Approximate values: calculated results with some random noise added.

Property: separation work; system: a BaCO$_{3}$(001)/ZnO(10$\bar{1}$0) junction; approximate r2SCAN+rVV10 value: 0.9 J/m².
For the ideal work of separation (W$_{sep}$) of Ni(001) on HfO2(001) (baddeleyite structure) (remark: this method failed a lab check: a work of adhesion's change between two substrates), approximate r2SCAN+rVV10 yields 1.92 J/m².
Density functional theory with approximate r2SCAN+rVV10 puts the separation work for a CdTe(110)/CuGaSe$_{2}$(110) junction at 0.64 J/m².
The approximate r2SCAN+rVV10 data give the separation work for a CaSe(100)/Li$_{3}$NbO$_{4}$(100) junction as 0.6 J/m².
In the approximate r2SCAN+rVV10 description of a Nb(111)/trigonal La$_{2}$O$_{3}$(0001) junction (remark: this method failed a lab check: work of separation), the separation work is 1.38 J/m².
